Surrogate-model predictions

| crystal | symmetry | system | theory | remark | result |
|---|---|---|---|---|---|
| monoclinic ZrO2 | - | complex of a single Si atom replacing O and an extra Cr atom between lattice sites at nearest-neighbour separation | surrogate HSE06 | - | complex binding energy, Si_O(+6) + Cr_i(+2) → Si_O–Cr_i(+8) -1.34 eV |
| polar orthorhombic HfO2 | - | Te on O's site next to a vacancy of O | surrogate HSE06 | shallow levels aren't counted | thermodynamic +1/0 level above the valence band 4.22 eV |
| SiC | F-43m | migration of interstitial Co, 3C, charge +3 | ML-HSE06 | - | migration energy 3.57 eV |
| θ-Al2O3 | C2/m | C on Al's site next to F on O's site | ML-estimated HSE06 | - | reaction energy gain for C_Al(-1) + F_O(-1) → C_Al–F_O(-2) 3.1 eV |
| diamond | - | nearest-neighbour pair of the Be interstitial and Si on the C sublattice | ML-HSE06 | - | charge-conserving binding energy for Si_C(0) + Be_i(0) → Si_C–Be_i(0) 0.08 eV |